Properties predicted by machine learning for possibly hypothetical materials (not simulated directly):

Compound, Space group, Case, Method, Remark, Transition level ε(0/−1) measured from the VBM [eV]
strontium tin selenide (Sr4Sn2Se9), "Pbam, orthorhombic", Sr_Sn defect, ML-hybrid DFT (HSE06), further charges may be stable, 0.5
lanthanum zinc aluminum sulfide (La3ZnAlS7), "P63, hexagonal", Li_Zn defect, ML-hybrid DFT (HSE06), further charges may be stable, 0.4